formula & theory & remark & result \\
\hline
4H-SiC–amorphous SnO2 interface & ML-r²SCAN with hybrid band edges & a learned potential made the glass; this method failed a lab check & band offset CBM(SnO2) − CBM(4H-SiC) -1.8 eV \\
Si–amorphous Ho0.8Hf0.2O1.6 interface & ML-r²SCAN with hybrid band edges & a learned potential made the glass; this method failed a lab check; 4f levels left out & band offset CBM(Ho0.8Hf0.2O1.6) − CBM(Si) 1.6 eV \\
Ge–amorphous Sm0.9Al0.1O1.09N0.27 interface & ML-r²SCAN with hybrid band edges & a learned potential made the glass; this method failed a lab check; 4f levels left out & band offset CBM(Sm0.9Al0.1O1.09N0.27) − CBM(Ge) 1.9 eV \\
amorphous Sc0.9Si0.1O1.55 on InGaP2 & ML-r²SCAN with hybrid band edges & a learned potential made the glass; this method failed a lab check & band offset CBM(Sc0.9Si0.1O1.55) − CBM(InGaP2) 2.1 eV \\
GaN–amorphous Sr0.9Si0.1O1.1 interface & ML-r²SCAN with hybrid band edges & a learned potential made the glass; this method failed a lab check & band offset CBM(Sr0.9Si0.1O1.1) − CBM(GaN) 1.4 eV \\
4H-SiC–amorphous V2Sr2O7 interface & ML-r²SCAN with hybrid band edges & a learned potential made the glass; this method failed a lab check & band offset CBM(V2Sr2O7) − CBM(4H-SiC) -0.1 eV \\
Si–amorphous Ti0.5Zr0.5O1.45N0.36 interface & ML-r²SCAN with hybrid band edges & a learned potential made the glass; this method failed a lab check & band offset CBM(Ti0.5Zr0.5O1.45N0.36) − CBM(Si) 0.2 eV \\
ML MoSe2–amorphous TiO1.22N0.52 interface & ML-r²SCAN with hybrid band edges & a learned potential made the glass; this method failed a lab check & band offset CBM(Ti1O1.22N0.52) − CBM(MoSe2) 0.0 eV \\
amorphous BGaO3 on GaN & ML-r²SCAN with hybrid band edges & a learned potential made the glass; this method failed a lab check & band offset CBM(BGaO3) − CBM(GaN) 2.1 eV \\
ML MoTe2–amorphous GexHf1−xO2 (x = 0.9) interface & ML-r²SCAN with hybrid band edges & a learned potential made the glass; this method failed a lab check & band offset CBM(Ge0.9Hf0.1O2) − CBM(MoTe2) 0.3 eV \\
GaN–amorphous Al0.8Ho0.2O1.5 interface & ML-r²SCAN with hybrid band edges & a learned potential made the glass; this method failed a lab check; 4f levels left out & band offset CBM(Al0.8Ho0.2O1.5) − CBM(GaN) 2.3 eV \\
amorphous Pr0.7Al0.3O1.5 on Ga2AsP & ML-r²SCAN with hybrid band edges & a learned potential made the glass; this method failed a lab check; 4f levels left out & band offset CBM(Pr0.7Al0.3O1.5) − CBM(Ga2AsP) 1.7 eV \\
amorphous ErSbO4 on monolayer WS2 & ML-r²SCAN with hybrid band edges & a learned potential made the glass; this method failed a lab check; 4f levels left out & band offset CBM(ErSbO4) − CBM(WS2) 0.4 eV \\
Ge–amorphous Zr0.8Sr0.2O1.31N0.33 interface & ML-r²SCAN with hybrid band edges & a learned potential made the glass; this method failed a lab check & band offset CBM(Zr0.8Sr0.2O1.31N0.33) − CBM(Ge) 1.9 eV \\
amorphous Zr0.9Dy0.1O1.95 on 4H-SiC & ML-r²SCAN with hybrid band edges & a learned potential made the glass; this method failed a lab check; 4f levels left out & band offset CBM(Zr0.9Dy0.1O1.95) − CBM(4H-SiC) 0.3 eV \\
amorphous TiO2 on Ge & ML-r²SCAN with hybrid band edges & a learned potential made the glass; this method failed a lab check & band offset CBM(TiO2) − CBM(Ge) 1.1 eV \\
GaAs–amorphous AlSmO3 interface & ML-r²SCAN with hybrid band edges & a learned potential made the glass; this method failed a lab check; 4f levels left out & band offset CBM(AlSmO3) − CBM(GaAs) 2.1 eV \\
amorphous Dy0.5Zr0.5O1.5N0.17 on GaN & ML-r²SCAN with hybrid band edges & a learned potential made the glass; this method failed a lab check; 4f levels left out & band offset CBM(Dy0.5Zr0.5O1.5N0.17) − CBM(GaN) 1.3 eV \\
Ge–amorphous HfO1.71N0.19 interface & ML-r²SCAN with hybrid band edges & a learned potential made the glass; this method failed a lab check & band offset CBM(Hf1O1.71N0.19) − CBM(Ge) 2.4 eV \\
GaN–amorphous MgxBa1−xO (x = 0.8) interface & ML-r²SCAN with hybrid band edges & a learned potential made the glass; this method failed a lab check & band offset CBM(Mg0.8Ba0.2O1) − CBM(GaN) 1.2 eV \\
GaN–amorphous Sn0.9Nd0.1O1.05 interface & ML-r²SCAN with hybrid band edges & a learned potential made the glass; this method failed a lab check; 4f levels left out & band offset CBM(Sn0.9Nd0.1O1.05) − CBM(GaN) -0.2 eV \\
GaN–amorphous Al0.6Si0.4O1.7 interface & ML-r²SCAN with hybrid band edges & a learned potential made the glass; this method failed a lab check & band offset CBM(Al0.6Si0.4O1.7) − CBM(GaN) 3.5 eV \\
amorphous La0.9Al0.1O1.5 on SiGe & ML-r²SCAN with hybrid band edges & a learned potential made the glass; this method failed a lab check & band offset CBM(La0.9Al0.1O1.5) − CBM(SiGe) 2.3 eV \\
amorphous Ba0.6Hf0.4O1.4 on InGaP2 & ML-r²SCAN with hybrid band edges & a learned potential made the glass; this method failed a lab check & band offset CBM(Ba0.6Hf0.4O1.4) − CBM(InGaP2) 1.6 eV \\
ML WSe2–amorphous Sc0.8Zr0.2O1.6 interface & ML-r²SCAN with hybrid band edges & a learned potential made the glass; this method failed a lab check & band offset CBM(Sc0.8Zr0.2O1.6) − CBM(WSe2) 1.8 eV \\
SiGe–amorphous Si0.6P0.4O2.2 interface & ML-r²SCAN with hybrid band edges & a learned potential made the glass; this method failed a lab check & band offset CBM(Si0.6P0.4O2.2) − CBM(SiGe) 3.8 eV \\
GaAs–amorphous Al0.8Zr0.2O1.37N0.15 interface & ML-r²SCAN with hybrid band edges & a learned potential made the glass; this method failed a lab check & band offset CBM(Al0.8Zr0.2O1.37N0.15) − CBM(GaAs) 2.0 eV \\
GaN–amorphous Ga0.5Be0.5O1.07N0.12 interface & ML-r²SCAN with hybrid band edges & a learned potential made the glass; this method failed a lab check & band offset CBM(Ga0.5Be0.5O1.07N0.12) − CBM(GaN) 1.2 eV \\
Si–amorphous Zr0.7Ti0.3O1.71N0.19 interface & ML-r²SCAN with hybrid band edges, after melting in r²SCAN & this method failed a lab check & band offset CBM(Zr0.7Ti0.3O1.71N0.19) − CBM(Si) 0.5 eV \\
4H-SiC–amorphous Y0.7Al0.3O1.09N0.27 interface & ML-r²SCAN with hybrid band edges & a learned potential made the glass; this method failed a lab check & band offset CBM(Y0.7Al0.3O1.09N0.27) − CBM(4H-SiC) 0.2 eV \\
InAs–amorphous Al0.8Zr0.2O1.37N0.15 interface & ML-r²SCAN with hybrid band edges & a learned potential made the glass; this method failed a lab check & band offset CBM(Al0.8Zr0.2O1.37N0.15) − CBM(InAs) 3.4 eV \\
GaN–amorphous Hf0.8Y0.2O1.9 interface & ML-r²SCAN with hybrid band edges & a learned potential made the glass; this method failed a lab check & band offset CBM(Hf0.8Y0.2O1.9) − CBM(GaN) 1.8 eV \\